This document contains no calculations or measurements, only machine-learned estimates of what each named method would give. Some random noise has been added.

The short answer is that the ML-predicted HSE06 binding energy (positive = bound) for neutral pair from neutral constituents for a complex of Sr replacing Ca and Sb replacing Ca in cubic CaF2 is 1.53 eV.
This section concerns a hydrogen atom occupying an oxygen lattice site neighboring interstitial hydrogen in ceria (CeO<sub>2</sub>) (Fm-3m), whose complex binding energy for neutral defects (energy released on pairing) in ML-predicted HSE06 is 1.8 eV.
Estimated impurity-modified work of separation for an interface holding 4.0 atoms/nm² of N between tantalum(110) and Mn5Si3-type pentatitanium trisilicide (101̄0) (remark: this method has passed no lab check, and failed one on pairs that react) (ML-predicted r2SCAN+rVV10): 4.3 J/m².
Result for a Cd_Hf-Ru_Hf pair in ferroelectric orthorhombic HfO2, ML-predicted HSE06 level, E_bind for neutral pair from neutral constituents (positive means attraction): about 0.9 eV.
Using ML-predicted r2SCAN, we find that the minimum segregation energy (interface minus semiconductor interior, at the most favourable site) for substitutional N on the Si site at the gold/silicon(110) interface (remark: an idealized interface) is -2.0 eV.
For the interfacial work of separation (both surfaces relaxed, impurity retained by the one that binds it more strongly) of cobalt(0001) on Pt-ended delafossite-type PtCoO₂(0001) with Cl at a dose of 1.0e15 cm^-2 where the two meet (remark: this method has passed no lab check, and failed one on pairs that react), ML-predicted r2SCAN+rVV10 yields 1.89 J/m².
As for the Bi_Si substitutional defect at the plane of contact between chromium and silicon(100) (remark: an idealized interface), the segregation energy (minimum dopant energy over interface sites minus its energy within the semiconductor) with ML-predicted r2SCAN comes out at -0.6 eV.
System: a cluster of two Al and one Ge substituted next to a vacancy in Si (silicon); functional: ML-predicted HSE06; total binding energy (energy released on assembling the neutral cluster from isolated neutral defects): 3.3 eV.
